According to an ML model of the study of a defect (r2SCAN, against HSE06's band edges), interstitial Zn in Al2In2Si2SnO11 (space group C2) (remark: further charges may be stable) has a defect formation energy for a midgap Fermi level, minimized over the allowed atomic chemical potentials of 2.23 eV.
According to an ML model of the study of a defect (r2SCAN+rVV10, against HSE06's band edges), F on Se's site in As2S2Se (space group R-3m) (remark: further charges may be stable) has a defect formation energy for a midgap Fermi level, minimized over the allowed atomic chemical potentials of 0.56 eV.